TiC(100)/V$_2$B$_3$(111); ML-r2SCAN+rVV10; work function difference (TiC minus V$_2$B$_3$) -0.20 eV